PtNi4Cu (Pmmm) by ML-DFT (r2SCAN) => volume-normalized absorption cross section of a small nanosphere in water (700–1350 nm) 3.19 μm²/μm³